Estimated by a model fitted to DFT

| crystal | space group | case | functional | result |
|---|---|---|---|---|
| monoclinic ZrO2 | - | S-on-O substitution and the B_Zr substitutional defect side by side | surrogate HSE06 | association energy for B_Zr(-1) + S_O(0) → B_Zr–S_O(-1) 1.88 eV |
| monoclinic HfO2 | P21/c | Ta-on-Hf substitution directly beside an extra Mn atom between lattice sites | ML-predicted HSE06 | binding energy evaluated at mid-gap -0.01 eV |
| silicon | - | nearest-neighbour pair of Sb on the Si sublattice and the Cr interstitial | surrogate HSE06 | neutral complex dissociation energy 0.08 eV |
| theta-Al2O3 | C2/m | complex of Ga in place of one Al atom and a N atom at an interstitial site | ML-predicted HSE06 | charge-conserving binding energy for Ga_Al(0) + N_i(+1) → Ga_Al–N_i(+1) -0.02 eV |
| HfZrO4 | Pc | Lu_Zr-V_Hf complex, an ordered alloy | ML-predicted HSE06 | neutral binding energy 0.89 eV |
| beta-Ga2O3 | - | Mo substituting for Ga paired with an O interstitial | estimated HSE06 | binding energy (positive if they attract) (Mo_Ga(+1) + O_i(0) → Mo_Ga–O_i(+1)) 0.98 eV |
| wurtzite AlN | - | Sc-on-Al substitution paired with Y on the Al sublattice at nearest-neighbour distance | ML-predicted HSE06 | binding energy of the 0 complex -0.06 eV |
| wurtzite ZnO | - | Cl_O-In_Zn pair | ML-estimated HSE06 | binding energy (positive if they attract) (Cl_O(+1) + In_Zn(+1) → Cl_O–In_Zn(+2)) -0.79 eV |
| A-La2O3 | - | Y at a site normally held by La directly beside one Nb atom in place of a host La atom | estimated HSE06 | binding energy of the complex formed via Nb_La(-1) + Y_La(0) → Nb_La–Y_La(-1) 0.16 eV |
| 4H-SiC | - | vacancy left by a missing Si atom adjacent to the Au_C substitutional defect | estimated HSE06 | association energy for Au_C(0) + v_Si(0) → Au_C–v_Si(0) 4.58 eV |
| tetragonal GeO₂ | - | vanadium interstitial adjacent to C on the Ge site | surrogate hybrid DFT (HSE06) | binding energy of the complex (isolated defects minus complex) for (C_Ge-vanadiumᵢ)²⁺ from C_Ge⁰ + vanadiumᵢ²⁺ 1.69 eV |
| cubic Sc2O3 | Ia-3 | interstitial Na immediately neighbouring one Ge atom in place of a host Sc atom | estimated HSE06 | energy lowering upon pairing, Ge_Sc(-3) + Na_i(+1) → Ge_Sc–Na_i(-2) 1.52 eV |
| wurtzite GaN | P63mc | nearest-neighbour pair of an extra Mn atom between lattice sites and the Be_Ga substitutional defect | ML-predicted HSE06 | binding energy for E_F pinned at mid-gap 2.06 eV |